A machine-learned model estimated all of the following values to approximate the stated functional; they are not calculations or measurements. Some random noise has been added.

Note that the ML-r2SCAN+rVV10 work of separation (relaxed separated slabs minus the joined interface, per unit area, with the impurity on its preferred side) for Tl(0001) deposited over 6.0e14 O atoms per square centimetre on Li2SiO3(100) (lithium metasilicate structure) (remark: this method failed a lab check: a work of adhesion's change between two substrates) is about 0.6 J/m².
With ML-r2SCAN, the relaxed interfacial work of separation for Pb(001)/B-ended aluminium diboride-type NbB2(0001) with 1/2 ML of Cl between film and substrate (remark: not checked against measurements) is about 0.6 J/m2.
At the ML-r2SCAN+rVV10 level, the work of separation after relaxation for In(101) on polar orthorhombic hafnia-type HfO2(100) with N impurities at 6.6e14 cm⁻² between them (remark: this method failed a lab check: a work of adhesion's change between two substrates) is 1.27 J/m².
According to ML-r2SCAN, the interfacial work of separation (both surfaces relaxed, impurity retained by the one that binds it more strongly) for the Ru(0001)/quartz-type GeO2(0001) interface with a sheet density of 9.5e14 F atoms per cm² (remark: not checked against measurements) equals about 0.0 J/m².
The ML-r2SCAN film-substrate work of separation (including relaxation, with the impurity remaining on the surface where it is more stable) for the Ni(001)/SrF2(111) (fluorite structure) interface with 1.3e15 S atoms per square centimetre (remark: not checked against measurements) is 0.0 J/m².
For an overlayer of Pt(111) on Nb2O5(111) (B-type pentoxide structure) with 8.9e14 atoms/cm² of F at the buried interface (remark: this method failed a lab check: a work of adhesion's change between two substrates), the ML-r2SCAN+rVV10 work of adhesion (energy per area to part the interface into relaxed surfaces, leaving the impurity where the energy is lower) is about 1.1 J/m2.
Estimated work of adhesion (energy per area to part the interface into relaxed surfaces, leaving the impurity where the energy is lower) for Ag(111) deposited over F at 7.1 atoms per nm² on scheelite-type CaMoO4(112) (remark: this method failed a lab check: a work of adhesion's change between two substrates) (ML-r2SCAN+rVV10): 1.1 J/m2.
With exchange and correlation described by ML-r2SCAN+rVV10, the separation energy per unit area (after relaxation, impurity kept on the side that minimizes the energy) for a layer of Cu(111) on a substrate of N-ended tungsten carbide-type TaN(0001) with C impurities at 5.8e14 cm⁻² sandwiched between them (remark: this method has passed no lab check, and failed one on pairs that react) is about 3.0 J/m².
As for WSi2(001) (molybdenum disilicide structure) covered first with S impurities at 1.1e15 cm⁻² and then with Co(0001) (remark: this method has passed no lab check, and failed one on pairs that react), the relaxed work of separation (impurity left on the energetically preferred surface) with ML-r2SCAN+rVV10 comes out at 0.9 J/m2.
Our ML-r2SCAN+rVV10 estimate of the interfacial work of separation for an overlayer of Sn(100) on rutile-type SnO2(101) with 1.25 ML of Cl at the buried interface (remark: this method failed a lab check: a work of adhesion's change between two substrates) is 0.5 J/m2.
We consider Co(0001) bonded to fluorite-type CaF2(111) with 9.2e14 Mn atoms per square centimetre in between (remark: this method failed a lab check: a work of adhesion's change between two substrates), for which the ML-r2SCAN+rVV10 work of adhesion (energy per area to part the interface into relaxed surfaces, leaving the impurity where the energy is lower) is 0.4 J/m2.
For the relaxed work of separation (impurity left on the energetically preferred surface) for Cu(111) deposited over 9.4e14 N atoms per square centimetre on corundum-type In2O3(01-12) (remark: this method failed a lab check: a work of adhesion's change between two substrates), the ML-r2SCAN+rVV10 value is about 0.2 J/m2.
